Neural-network predictions for known or invented materials (not calculations)

ML-r2SCAN+rVV10 gives a neutral vacant P site in CdIn2SnP4 [I-4] (P-rich) a ΔE_f of 2.14 eV.